Machine-learning estimates, not calculations

## hexagonal YCu₅ (0001) on cubic NbO (100)
surrogate r2SCAN+rVV10 results
work per unit area to separate the interface into two free surfaces: 3.1 J m⁻²

## cubic TiN (100) on cubic Ho₂O₃ (110)
surrogate r2SCAN+rVV10 results
remark: this method failed a lab check: work of separation
work per unit area to separate the interface into two free surfaces: 1.8 J m⁻²

## orthorhombic PtSi (101) on tetragonal NbP (001)
surrogate r2SCAN+rVV10 results
work per unit area to separate the interface into two free surfaces: 3.9 J m⁻²

## Pt3Sn(111) on HfN(001) (rock salt structure)
surrogate r2SCAN+rVV10 results
remark: this method has passed no lab check, and failed one on pairs that react
reversible work per unit area to separate the interface into two free surfaces: 3.4 J m⁻²

## rhombohedral B₁₃C₂ (0001) on hexagonal Al₅C₃N (0001)
surrogate r2SCAN+rVV10 results
remark: this method failed a lab check: work of separation
work per unit area to separate the interface into two free surfaces: 2.4 J m⁻²

## WC-type MoP (101̄1) on orthorhombic BaAu₂P₄ (011)
surrogate r2SCAN+rVV10 results
remark: this method failed a lab check: work of separation
work per unit area to separate the interface into two free surfaces: 1.8 J m⁻²

## cubic MgAg (100) on cubic CoSi₂ (110)
surrogate r2SCAN+rVV10 results
work per unit area to separate the interface into two free surfaces: 2.3 J m⁻²

## MoSi2-type TaNi₂ (001) on cubic Na₂S (111)
surrogate r2SCAN+rVV10 results
remark: this method failed a lab check: work of separation
work per unit area to separate the interface into two free surfaces: 0.8 J m⁻²